Compound & Space group & Method & ε2^inter(2 eV) \\
\hline
CoFe14Al2Mn3 & Cm, #8 & ML-DFT-r2SCAN & 20.4 \\